Machine-learning estimates, not calculations

When the tetragonal AgAlSe₂(101)/2H-AgAlO₂(101̄0) interface is calculated with surrogate r²SCAN+rVV10, the work of separation is 1.02 J/m².
We ran surrogate r²SCAN+rVV10 on the Os(0001)/RuO₂(110) interface (remark: this method has passed no lab check, and failed one on pairs that react) and found that its work of separation is 2.5 J/m².